Surrogate-model predictions

[surrogate r2SCAN+rVV10] I41md TaAs(001) on Pm-3m TiRe(110): interface separation energy = 5 J/m2
[surrogate r2SCAN+rVV10] cubic VTc (111) with a cubic InTe (100) overlayer: interface separation energy = 2.48 J/m2
[surrogate r2SCAN+rVV10] Zr (0001)/SrO-terminated cubic perovskite-type SrTiO3 (001) stack (remark: this method failed a lab check: a work of adhesion's change between two substrates): work of interfacial separation per unit area = 1.69 J/m2
[surrogate r2SCAN+rVV10] I41/amd YSi2(103) on P3121 IrGe4(10-10): interface separation energy = 1.78 J/m2
[surrogate r2SCAN+rVV10] hexagonal Hf (0001) with a cubic Al (100) overlayer: interface separation energy = 3.69 J/m2
[surrogate r2SCAN+rVV10] rhombohedral Ba3W2O9 (01-12) with a monoclinic HfZrO4 (001) [ferroelectric hafnia (100)] overlayer: interface separation energy = 0.82 J/m2
[surrogate r2SCAN+rVV10] orthorhombic PtGe2 (010) with a hexagonal Ti (10-11) overlayer: interface separation energy = 3.51 J/m2
[surrogate r2SCAN+rVV10] orthorhombic K2PtS2 (001) with a tetragonal CaO2 (001) overlayer: interface separation energy = 0.45 J/m2
[surrogate r2SCAN+rVV10] cubic Rb2S (111) with a cubic Co2FeAl (100) overlayer (remark: this method failed a lab check: work of separation): interface separation energy = 0.25 J/m2
[surrogate r2SCAN+rVV10] tetragonal AgGaTe2 (110) with a cubic TiPtSn (110) overlayer: interface separation energy = 1.84 J/m2
[surrogate r2SCAN+rVV10] cubic InP (110) with a hexagonal TaS2 (0001) overlayer (remark: this method failed a lab check: work of separation): interface separation energy = 0.48 J/m2
[surrogate r2SCAN+rVV10] Pm-3n W(100) on I4/mmm WSi2(001): interface separation energy = 5.09 J/m2
[surrogate r2SCAN+rVV10] trigonal BaMg2Bi2 (0001) with a trigonal CaMg2Sb2 (0001) overlayer: interface separation energy = 1.26 J/m2
[surrogate r2SCAN+rVV10] tetragonal ZnAl2Te4 (100) with a cubic NbO (100) overlayer (remark: this method failed a lab check: work of separation): interface separation energy = 1.58 J/m2
[surrogate r2SCAN+rVV10] Be (0001)/rock salt-type NbN (001) stack (remark: this method has passed no lab check, and failed one on pairs that react): work of interfacial separation per unit area = 2.09 J/m2
[surrogate r2SCAN+rVV10] I4mm Pb2ZrTiO6(100) [perovskite (110)] on F-43m LiZnP(110): interface separation energy = 1.43 J/m2